Estimated by a model fitted to DFT

[ML-estimated r2SCAN+rVV10] fcc Al (111)/cubic AuZn (111) interface: work of separation = 2.24 J/m²
[ML-estimated r2SCAN+rVV10] orthorhombic ZrSi (010)/cubic LuPd (100) interface: work of separation = 2.78 J/m²